Learned estimates of DFT results for known or invented materials

At the ML-r2SCAN+rVV10 level, Rh(111) on TiSi2(111) (C49 type) (remark: this method failed a lab check) shows a contact angle of 42 degrees. At the ML-r2SCAN level, BaPd2AlSn (I4mm) shows a Poisson ratio of 0.359. At the ML-r2SCAN level, Ni5SnS8 (F-43m) shows an elastic constant (C44) of 42.4 GPa. At the ML-r2SCAN+rVV10 level, triclinic CaGe5(Si2Se6)3 (P1) shows a cohesive energy of 3.84 eV/atom.